Estimated by a model fitted to DFT

estimated r²SCAN+rVV10 gives cubic antiperovskite Ca3PN(100) with a rock-salt ThGe(100) overlayer (remark: this method failed a lab check: work of separation) a separation work of 1.41 J m⁻².